Compound  Space group  Method  Debye temp. [K]
hexagonal YNb6In6  P6/mmm  ML-r2SCAN  337